Surrogate-model predictions

A nearest-neighbor Sc_Mg–Sn_Mg pair in MgO [Fm-3m] was studied in estimated HSE06, where its association energy for Sc_Mg[+1] + Sn_Mg[+2] → (Sc_Mg-Sn_Mg)[+3] (positive = bound) equals -0.87 eV. Within ML-HSE06, a nearest-neighbor Mo_Ga–N_Sb pair in zinc-blende GaSb [F-43m] is found to have an association energy for Fermi energy at the conduction band edge (positive = bound) of 0.54 eV. Zn on Si's site next to interstitial C in 4H-SiC [P63mc] was studied in ML-HSE06 (remark: shallow levels aren't counted), where its (−1/−2) charge transition level above the VBM equals 2.66 eV. Interstitial vanadium diffusion in bixbyite Sc2O3 (2+ charge state) was studied in ML-HSE06, where its migration barrier equals 2.35 eV.